Neither calculated nor measured, every value below is a machine-learned model's estimate of what the named method would find. Some random noise has been added.

The ML-predicted HSE06 number for the neutral-state binding energy of the Au interstitial and B occupying one Si site on neighbouring sites in SiGe (F-43m) is 0.9 eV.
For bixbyite Sc2O3 with the Ru interstitial sitting right next to Se on the O sublattice, the pair dissociation energy (energy needed to split the neutral pair into isolated neutral defects) at the ML-predicted HSE06 level of theory is 0.2 eV.
The relaxed separation energy per unit area obtained with ML-predicted r2SCAN for Tl(0001) on V-ended VB2(0001) (aluminium diboride structure) with Mn impurities at 4.3e14 cm⁻² where the two meet (remark: not checked against measurements) is about 2.2 J/m2.
Question: For an interface holding an amount of Cl equivalent to 1/2 ML between Ga(010) and Ta-ended TaN(10-11) (tungsten carbide structure) (remark: this method has passed no lab check, and failed one on pairs that react), what is the relaxed work of adhesion in ML-predicted r2SCAN+rVV10? Answer: 1.55 J/m2.
For the neutral-interstitial binding energy of germanium containing the Co_i defect attached to the Al2V complex, ML-predicted HSE06 yields about 2.9 eV.
Result for the nearest-neighbour pair of one O atom in an interstitial position and an extra vanadium atom between lattice sites in BN (P63/mmc), ML-predicted HSE06 level, binding energy (drop in energy from two distant neutral defects to one neutral pair): 4.2 eV.
The relaxed separation work that ML-predicted r2SCAN assigns to the Be(0001)-on-Ti-ended aluminium diboride-type TiB2(0001) interface carrying a sheet density of 4.7e14 N atoms per cm² (remark: not checked against measurements) is 3.41 J/m2.
The predicted relaxed separation work (lower of the values for leaving the impurity on the film or on the substrate) for rutile-type IrO2(110) coated with Pt(001), with 0.38 ML of B at the boundary (remark: this method has passed no lab check, and failed one on pairs that react), using ML-predicted r2SCAN+rVV10, is about 2.4 J/m2.
Based on ML-predicted r2SCAN+rVV10, the work of separation (relaxed, with the impurity staying on whichever surface gives the lower energy) for Co(0001) on molybdenum disilicide-type WSi2(001) with 6.5 Zr atoms per square nanometre between them (remark: this method has passed no lab check, and failed one on pairs that react) is estimated at 3.0 J/m².
In the case of a pair of adjacent defects in α-Al2O3 comprising an extra vanadium atom between lattice sites and Cl on the O sublattice, the neutral-state binding energy from ML-predicted HSE06 is about -1.0 eV.
The ML-predicted r2SCAN+rVV10 relaxed film-substrate work of separation for NiAl(110) on rutile-type MgF2(100) with 3.6 atoms of Mn per square nanometre between them (remark: this method failed a lab check: a work of adhesion's change between two substrates) is about 0.7 J/m2.
If ML-predicted HSE06 is used for a defect pair in Hf0.5Zr0.5O2 in hafnia's polar orthorhombic form, with Hf and Zr in alternate (001) planes with a single C interstitial next to Cd substituting for Zr, the resulting defect binding energy (pair and separate parts all uncharged, positive means bound) is 2.3 eV.
Property: relaxed work of adhesion; system: the Ag(111)/TiSi2(111) (C49 structure) junction incorporating 0.86 ML of H (remark: this method has passed no lab check, and failed one on pairs that react); ML-predicted r2SCAN+rVV10 value: 1.0 J/m2.
If you need the pair binding energy (neutral charge states, negative if unbound) for vanadium at an interstitial site next to an interstitial Ta atom in SrTiO3 (I4/mcm), ML-predicted HSE06 gives 1.9 eV.
Applied to the Mg-on-Si substitution in the interfacial region of TaNi2/Si(111) (remark: an idealized interface), ML-predicted r2SCAN gives the segregation energy (energy change on moving the dopant from inside the semiconductor to its most stable interface site) as -3.0 eV.
Within ML-predicted HSE06, the complex binding energy (sum of the two neutral formation energies minus that of the neutral pair) for the first-neighbour pair formed by one S atom in an interstitial position and one H atom in an interstitial position in zinc-blende GaSb comes to 1.44 eV.
In ML-predicted r2SCAN, the relaxed work of adhesion associated with Pt(111) bonded to SnO2(101) (rutile structure) with 2.8e14 atoms/cm² of B in between (remark: not checked against measurements) is 1.31 J/m².
